Formula; Symmetry; System; Theory; Remark; Charge-state transition level (0/-1) referenced to the VBM [eV]
SbAsO3; P21/c; hydrogen at an interstitial site; ML-DD-RSH-CAM; further charges may be stable; 3.97
2H-silver aluminum oxide; -; oxygen-site fluorine; ML-HSE; further charges may be stable; 3.12
ordered ZnSn0.5Ge0.5P2; I-4; tin-site nickel; ML-r²SCAN with HSE06 band edges; further charges may be stable; 0.44
CsNaGaBO4; I-42d; boron self-interstitial; ML-HSE; further charges may be stable; 4.40
Ca2ZnSb2; Ibam; zinc-site silver; ML-DD-RSH-CAM; further charges may be stable; 0.00
NaErO2; C2/c; erbium-site magnesium; ML-DD-RSH-CAM; "further charges may be stable; 4f levels left out"; 2.10
CrMoO4; Cmmm; molybdenum antisite on the oxygen site; ML-r²SCAN with HSE06 band edges; further charges may be stable; 1.30
Na2Ga3SeS4; Cc; vacant sodium site; ML-r²SCAN with HSE06 band edges; further charges may be stable; 0.68
Mg2ZnSe2Te; Cmc21; magnesium-site nickel; ML-HSE; further charges may be stable; 1.94
CoFSe; P213; vacant selenium site; ML-r²SCAN with HSE06 band edges; further charges may be stable; 1.69
Ca5Sn2As6; Pbam; tin-site titanium; ML-r²SCAN+rVV10 with HSE06 band edges; further charges may be stable; 0.62
zinc(II) oxide; P63mc; zinc-site lithium; ML-r²SCAN with HSE06 band edges; further charges may be stable; 0.31
germanium monoselenide; Pnma; selenium-site antimony; ML-HSE; further charges may be stable; 0.32
germanium(IV) nitride; Fd-3m; germanium antisite on the nitrogen site; ML-r²SCAN with HSE06 band edges; further charges may be stable; 2.53
Ag2In2TeSe3; C2; Se on In's site; ML-r²SCAN+rVV10 with HSE06 band edges; further charges may be stable; 0.60
BiTa7O19; P-6c2; tantalum-site titanium; ML-DD-RSH-CAM; further charges may be stable; 1.35
V2O3(SO4)2; C2/c; interstitial V; ML-HSE; further charges may be stable; 3.08
barium fluorosilicate; R-3m; fluorine self-interstitial; ML-r²SCAN with HSE06 band edges; further charges may be stable; 3.28
half-Heusler DyPdBi; -; bismuth-site carbon; ML-HSE; "further charges may be stable; 4f levels left out"; 0.00
Y3ONS2; C2/m; nitrogen antisite on the sulfur site; ML-r²SCAN with HSE06 band edges; further charges may be stable; 0.93
SrAs; P-62m; arsenic-site silicon; ML-HSE; further charges may be stable; 0.55
AgInGeTe4; I-4; germanium-site aluminum; ML-HSE; further charges may be stable; 0.01
scandium orthophosphate; Cmcm; scandium self-interstitial; ML-HSE; further charges may be stable; 5.69
Sc3GaO6; R-3; Mg on Ga's site; ML-HSE; further charges may be stable; 0.52
Cd3BeS4; P-43m; cadmium-site nickel; ML-HSE; further charges may be stable; 2.23
BeZnSi2As4; I-4; P on Si's site; ML-r²SCAN with HSE06 band edges; further charges may be stable; 1.62
cadmium sulphide; P63mc; sulfur-site nitrogen; ML-r²SCAN+rVV10 with HSE06 band edges; further charges may be stable; 0.64
Ge2ReO6; P-31m; vacant rhenium site; ML-HSE; further charges may be stable; 1.00
Al11S15N; P1; vacant nitrogen site; ML-HSE; further charges may be stable; 3.08
CoSb2O3Cl2; P-1; cobalt-site vanadium; ML-DD-RSH-CAM; further charges may be stable; 4.04
Ca5Nb3O12F; P63/m; oxygen antisite on the fluorine site; ML-r²SCAN with HSE06 band edges; further charges may be stable; 2.41
K3CdH5; I4/mcm; vacant hydrogen site; ML-DD-RSH-CAM; further charges may be stable; 4.83